Values estimated by a neural network for known or invented materials (not simulated directly).

We ran ML-HSE06 on ZnCd3Se4 [P-4m2] and found that its estimated band gap is 1.7 eV. We ran ML-HSE06 on the point defect Se$_{Fe}$ in copper iron selenide (CuFeSe$_{2}$) [I-42d] (remark: further charges may be stable) and found that its transition level above valence band (0/-1) is 0.8 eV. When melt-quenched amorphous Si$_{0.75}$B$_{0.17}$Ti$_{0.08}$O$_{1.92}$ is calculated with ML-r²SCAN+rVV10 (remark: a learned potential made the glass), the density is 2.2 g/cm³. When amorphous Ta70Zr30 oxide is calculated with ML-r2SCAN (remark: a learned potential made the glass), the static dielectric constant is 20. When KTaSe$_{3}$ [Pm-3m] is calculated with ML-HSE06, the estimated band gap is 0.0 eV. When the point defect Si$_{P}$ in ordered InAs$_{0.6}$P$_{0.4}$ [C2] is calculated with ML-HSE06 (remark: further charges may be stable), the transition level above valence band (+1/0) is 0.0 eV. When a (010)-oriented surface of Cs$_{2}$AgBi$_{2}$Sb$_{17}$ [P1] is calculated with ML-r²SCAN+rVV10, the ionization energy is 4.1 eV. When a vanadium dopant on a Cd site in ordered CdSe$_{0.25}$S$_{0.75}$ [R3m] (in the growth that favours it most) is calculated with ML-r²SCAN+rVV10 with HSE06 band edges (remark: further charges may be stable), the formation energy with Fermi level in mid gap is 0.8 eV. When NH$_{4}$Cd$_{2}$F$_{5}$ [P2$_{1}$/m] is calculated with ML-r²SCAN+rVV10, the mean electron mass is 0.5 m_e. We ran ML-r²SCAN+rVV10 with HSE06 band edges on monolayer PdS$_{2}$ on a HfSiS electrode (remark: this method failed a lab check) and found that its electron barrier is 0.8 eV. We ran ML-r²SCAN+rVV10 on BaCaSbPSe$_{4}$ [Pmc2$_{1}$] and found that its bulk modulus is 36 GPa. We ran ML-r²SCAN+rVV10 on amorphous Al21Se79 (remark: a learned potential made the glass) and found that its density is 4.0 g/cm³.